Surrogate-model predictions

Calculations on the ($\mathrm{Y_{Hf}}$ + $\mathrm{Si_{O}}$) complex in monoclinic hafnium dioxide [P2$_{1}$/c] with estimated hybrid DFT (HSE06) (remark: shallow levels aren't counted) yield an E(0/-) - E$_{VBM}$ of 3.2 eV.
With ML-hybrid DFT (HSE06), we obtain for Mn on Ga's site next to interstitial K in wurtzite GaN [P63mc] a binding energy of the complex for ($\mathrm{Mn_{Ga}}$–$\mathrm{K_{i}}$)$^{+}$ formed from $\mathrm{Mn_{Ga}}^{0}$ + $\mathrm{K_{i}}^{+}$ (isolated defects minus complex) of 0.31 eV.